# Output of a DFT surrogate for materials that may not exist (not first-principles results)

TbPdAg2 [Cmcm] | ML-r²SCAN | colour parameter L*: 75.8